Estimated by a model fitted to DFT

ML-HSE06 predicts that the Al_Hf-C_Si associate in zircon-type hafnium silicate has an Eb (positive if bound) for (Al_Hf-C_Si)′′′ formed from Al_Hf′ + C_Si′′ of -0.34 eV.

ML-predicted HSE06 predicts that Re on C's site next to Ti on Si's site in 4H-SiC in P63mc has an Eb (positive if bound) for neutral pair from neutral constituents of 1.15 eV.

ML-HSE06 gives interstitial Cl next to interstitial Cr in 2H-WSe2 in P63/mmc an Eb (positive if bound) for (Cl_i-Cr_i)× formed from Cl_i× + Cr_i× of 0.93 eV.

estimated HSE06 gives Al on Hf's site next to W on Hf's site in HfZrO4 in Pc (an ordered alloy) an Eb (positive if bound) for n-type limit, EF = Ec of -0.28 eV.

ML-predicted HSE06 gives N on O's site next to a vacancy of Hf in monoclinic HfO2 in P21/c an Eb (positive if bound) for (N_O-Vac_Hf)′′ formed from N_O′ + Vac_Hf′ of 2.39 eV.

estimated HSE06 predicts that the F_As-Zr_In associate in CuAu-I ordered InGaAs2 in P-4m2, #115 (an ordered alloy) has an Eb (positive if bound) for (F_As-Zr_In)′ formed from F_As× + Zr_In• + 2 e⁻ of 0.56 eV.

ML-predicted HSE06 predicts that the Cu_i-O_i associate in alpha-alumina has an Eb (positive if bound) for EF = Ev + Eg/2 of 0.97 eV.

ML-HSE06 gives Hf on Al's site next to Sn on Al's site in wurtzite AlN in P63mc an Eb (positive if bound) for (Hf_Al-Sn_Al)′′ formed from Hf_Al′ + Sn_Al′ of 1.27 eV.

surrogate HSE06 gives the Ag_Zn-Y_Zn associate in cubic zinc sulfide an Eb (positive if bound) for EF = Ev + Eg/2 of 0.5 eV.

ML-estimated HSE06 gives the S_O-Cu_i associate in magnesium oxide an Eb (positive if bound) for n-type limit, EF = Ec of 0.71 eV.

ML-HSE06 predicts that the Pt_C-Na_i associate in diamond (carbon) has an Eb (positive if bound) for neutral pair from neutral constituents of 4.31 eV.

ML-predicted HSE06 predicts that Fe on Zr's site next to Sc on Zr's site in monoclinic ZrO2 in P21/c has an Eb (positive if bound) for n-type limit, EF = Ec of -0.3 eV.

estimated HSE06 predicts that the Cl_O-Nb_Zn associate in zinc oxide has an Eb (positive if bound) for p-type limit, EF = Ev of -1.56 eV.

surrogate HSE06 gives the Lu_In-O_i associate in bixbyite indium oxide in Ia-3, #206 an Eb (positive if bound) for (Lu_In-O_i)•• formed from Lu_In× + O_i•• of 0.41 eV.

estimated HSE06 gives interstitial Cl next to interstitial Ni in 2H-MoS2 in P63/mmc an Eb (positive if bound) for n-type limit, EF = Ec of 0.38 eV.

ML-estimated HSE06 gives the Cd_Ga-Zr_Ga associate in gallium arsenide an Eb (positive if bound) for p-type limit, EF = Ev of 0.31 eV.

surrogate HSE06 gives the Be_Si-F_O associate in α-quartz silica in P3221, #154 an Eb (positive if bound) for (Be_Si-F_O)• formed from Be_Si× + F_O• of 1.67 eV.

ML-estimated HSE06 predicts that the Sr_Si-Sr_Si associate in β-silicon nitride has an Eb (positive if bound) for (Sr_Si-Sr_Si)′′′ formed from Sr_Si′′ + Sr_Si′ of 0.08 eV.

ML-HSE06 gives Se on P's site next to interstitial H in zinc-blende GaP in F-43m an Eb (positive if bound) for (Se_P-H_i)× formed from Se_P• + H_i′ of 0.8 eV.

ML-estimated HSE06 predicts that Ag on Si's site next to Pt on Si's site in diamond cubic Si in Fd-3m has an Eb (positive if bound) for (Ag_Si-Pt_Si)• formed from Ag_Si× + Pt_Si• of 1.46 eV.

ML-estimated HSE06 predicts that the Ga_P-H_i associate in indium phosphide has an Eb (positive if bound) for (Ga_P-H_i)′ formed from Ga_P′′ + H_i• of 1.37 eV.

ML-HSE06 gives the Mg_Al-Vac_Al associate in aluminum arsenide an Eb (positive if bound) for (Mg_Al-Vac_Al)′′′ formed from Mg_Al′ + Vac_Al′′ of -0.4 eV.

ML-predicted HSE06 predicts that Al on Sc's site next to Ge on Sc's site in cubic Sc2O3 in Ia-3 has an Eb (positive if bound) for n-type limit, EF = Ec of 0.25 eV.

estimated HSE06 gives the Ba_Ga-Cu_i associate in gallium nitride an Eb (positive if bound) for neutral pair from neutral constituents of 3.1 eV.